ML estimates for materials that may not exist:

Hg6Mg7H26 (Immm) by ML-DFT (r2SCAN) => r2SCAN high-frequency relative permittivity 4.82